interface of Al₀.₁₈₇₅Ga₀.₈₁₂₅P with GaAs₀.₈₁₂₅P₀.₁₈₇₅ grown on AlP(001); ML-HSE06 + spin-orbit coupling (remark: this method failed a lab check); electron barrier from the first layer into the second: 0.1 eV
Pd₂As/CdS(101̄0) contact; ML-DFT (r2SCAN); interface energy: 0.7 J/m²
non-crystalline In₀.₅₂Ge₀.₂₆Sn₀.₁₂Ga₀.₁Ox; ML-r²SCAN+rVV10 (remark: a learned potential made the glass); density: 6.1 g/cm³
In3AlSb4 (P-43m), (210) surface, from the bulk band edges; ML-hybrid DFT (HSE06); ionization potential: 4.7 eV
I₅NaSn₂ (Cmcm); ML-DFT (r2SCAN); energy of formation: -0.7 eV per atom
Ta (R-3m), dilute Cu solute; ML-r²SCAN+rVV10; heat of solution from its element: 0.7 eV
a-SiO₂/a-HfO₂ (oxide layer: 75% V + 25% Y); ML-DFT (r2SCAN) (remark: a learned potential made the glass; this method failed a lab check; the HfO2 is largely crystalline); threshold shift: -0.22 V
amorphous Ta68Cr26Sc6 oxide; ML-DFT (r2SCAN) (remark: a learned potential made the glass); static dielectric constant: 18
TiS₂–1L MoSSe (S side down) interface; ML-r²SCAN+rVV10; unrelaxed work of separation: 0.3 J/m²
S₂TeZn₃ (Cc), I replacing Te (I_{Te}), defect formation energy minimized over growth conditions; ML-r²SCAN with HSE06 band edges (remark: further charges may be stable); formation energy with Fermi level in mid gap: 0.3 eV
V5Zn2Ni5O12 (Aea2); ML-DFT (r2SCAN); estimated band gap: 0.0 eV
HfNi₅Sc₄ (Immm); ML-hybrid DFT (HSE06); estimated band gap: 0.0 eV
NiO₈Sc₄ (Cmmm); ML-DFT (r2SCAN); electronic permittivity by r2SCAN: 5.7
AlCa₂O₆V (C2/m); ML-DFT (r2SCAN); mean electron mass: 1.7 electron masses
amorphous Zn85Ga8Al7 oxide; ML-DFT (r2SCAN) (remark: a learned potential made the glass); static dielectric constant: 12
(111̄) BaCdS₂ surface (C2/c); ML-r²SCAN+rVV10; ionization potential: 5.0 eV